Estimated by a model fitted to DFT

ML-estimated r²SCAN+rVV10 run on tetragonal BaNb7O9(001)/tetragonal Mo5Si3(100) interface finished: work of separation = 2.14 J/m²